Learned estimates of DFT results for possibly hypothetical materials (not simulated directly)

Task: estimate the ML-DD-r2SCANH with spin-orbit coupling result for intermetallic RuIn3 [P42/mnm, tetragonal].
Answer: estimated band gap 0.49 eV

Task: estimate the ML-HSE06 result for TaAl3V2In6 [P63/mmc].
Answer: estimated band gap 0.00 eV

Q: What does ML-HSE06 give for ordered In0.5Al0.5F3 [Fm-3m, cubic]?
A: The estimated band gap is 7.67 eV.

Task: estimate the ML-HSE06 result for LaSiTh2O4 [P4/mmm, tetragonal].
Answer: estimated band gap 0.00 eV

Q: What does ML-HSE06 give for SrMnOS [Cmc21]?
A: The estimated band gap is 3.56 eV.

Q: What does ML-HSE06 give for AgAlSiTe4 [I-4, tetragonal]?
A: The estimated band gap is 1.89 eV.

Q: What does ML-HSE06 give for intermetallic Ta6Ag5Au3 [P4mm, tetragonal]?
A: The estimated band gap is 0.00 eV.

Q: What does ML-HSE06 give for barium aluminum zirconium oxide (Ba2AlZrO6) [C2/m, monoclinic]?
A: The estimated band gap is 0.00 eV.

Q: What does ML-HSE06 give for gallium silver chromium oxide (GaAgCr2O8) [I-4, tetragonal]?
A: The estimated band gap is 2.52 eV.

Q: What does ML-HSE06 give for KHfO(PO4) [C2/c, monoclinic]?
A: The estimated band gap is 6.45 eV.

Q: What does ML-QSGW give for Mg3CdHg6P2O12 [P-43n, cubic]?
A: The estimated band gap is 3.37 eV.

Task: estimate the ML-HSE06 result for Ba6LuSe2I3 [P4/mmm].
Answer: estimated band gap 0.00 eV